These calculated values have been blurred a little, so none is exact.

Turning to the junction between Mg$_{0.6875}$Zn$_{0.3125}$Se and CdTe$_{0.0625}$S$_{0.9375}$, coherently strained to (001)-oriented InP, the approximate HSE06 + SOC hole barrier from the first layer into the second layer amounts to about -0.28 eV.
The hole barrier from the first layer into the second layer that approximate HSE06 + SOC assigns to AlAs0.5Sb0.5/AlAs0.75Sb0.25 on InP(110) is about 0.1 eV.
For the junction between GaAs and In$_{0.125}$Al$_{0.1875}$Ga$_{0.6875}$As$_{0.875}$P$_{0.125}$, coherently strained to (001)-oriented GaAs, approximate HSE06 + SOC gives the hole barrier from the first layer into the second layer as about 0.10 eV.
The approximate HSE06 + SOC data give the hole barrier from the first layer into the second layer for In0.875Ga0.125As/InP on InP(001) as about 0.36 eV.
With exchange and correlation described by approximate HSE06 + SOC, the hole barrier from the first layer into the second layer for In0.8125Al0.1875As0.875P0.125/In0.25Ga0.75As on InP(001) is about -0.17 eV.
Our approximate HSE06 + SOC estimate of the hole barrier from the first layer into the second layer for AlAs/AlAs0.875P0.125 on AlAs0.875P0.125(110) is 0.2 eV.
Here the hole barrier from the first layer into the second layer for the junction between β-AlGa$_{0.5}$In$_{0.5}$O$_{3}$ and β-Al$_{0.5}$In$_{0.25}$Ga$_{1.25}$O$_{3}$, coherently strained to (010)-oriented β-In$_{0.25}$Ga$_{1.75}$O$_{3}$ (remark: this method failed a lab check: barrier for holes) is given by approximate dielectric-dependent hybrid + SOC as about 0.02 eV.
With approximate HSE06 + SOC, the hole barrier from the first layer into the second layer for the junction between MgTe$_{0.875}$Se$_{0.125}$ and CdTe$_{0.1875}$Se$_{0.8125}$, coherently strained to (001)-oriented MgSe$_{0.375}$Te$_{0.625}$ is about 0.01 eV.
The approximate HSE06 + SOC value of the hole barrier from the first layer into the second layer for In0.25Ga0.75As0.375P0.625/GaAs on GaAs(001) is -0.18 eV.
With the approximate dielectric-dependent hybrid + SOC functional, the hole barrier from the first layer into the second layer for the junction between β-Al$_{1.5}$In$_{0.25}$Ga$_{0.25}$O$_{3}$ and β-Al$_{0.75}$In$_{0.5}$Ga$_{0.75}$O$_{3}$, coherently strained to (001)-oriented β-Al$_{1.5}$In$_{0.5}$O$_{3}$ (remark: this method failed a lab check: barrier for holes) works out to about -0.2 eV.
In the case of the junction between Hg$_{0.3125}$Mg$_{0.6875}$Se$_{0.6875}$Te$_{0.3125}$ and In$_{0.3125}$Al$_{0.6875}$As$_{0.3125}$Sb$_{0.6875}$, coherently strained to (110)-oriented GaSb, the hole barrier from the first layer into the second layer from approximate HSE06 + SOC is about -1.0 eV.
With the approximate HSE06 + SOC functional, the hole barrier from the first layer into the second layer for the junction between GaSb and Ga$_{0.625}$Al$_{0.375}$Sb, coherently strained to (110)-oriented GaSb works out to 0.14 eV.
According to approximate HSE06 + SOC, the hole barrier from the first layer into the second layer for the junction between AlSb$_{0.6875}$As$_{0.3125}$ and Hg$_{0.375}$Zn$_{0.625}$S$_{0.25}$Se$_{0.75}$, coherently strained to (110)-oriented InP equals about 0.91 eV.
We report the approximate HSE06 + SOC hole barrier from the first layer into the second layer for the junction between Ge and Ge$_{0.6875}$Si$_{0.3125}$, coherently strained to (001)-oriented Ge as about 0.2 eV.
Question: For Hg0.625Cd0.375Te/CdTe on CdTe(001), what is the hole barrier from the first layer into the second layer in approximate HSE06 + SOC? Answer: 0.2 eV.
The hole barrier from the first layer into the second layer obtained with approximate HSE06 + SOC for the junction between Al$_{0.25}$In$_{0.75}$As and In$_{0.8125}$Ga$_{0.1875}$As$_{0.6875}$P$_{0.3125}$, coherently strained to (110)-oriented InP is 0.0 eV.
If approximate HSE06 + SOC is used for the junction between Ga$_{0.125}$Al$_{0.875}$P and Ga$_{0.4375}$In$_{0.5625}$P, coherently strained to (001)-oriented GaAs, the resulting hole barrier from the first layer into the second layer is -0.48 eV.
